Crystal & Space group & Theory & Predicted band gap [eV] \\
\hline
monoclinic TlYbCaF$_{6}$ & P2$_{1}$/m & ML-DFT (r2SCAN) & 0.72 \\
triclinic Bi$_{2}$BeS$_{4}$ & P1 & ML-DFT (r2SCAN) & 1.61 \\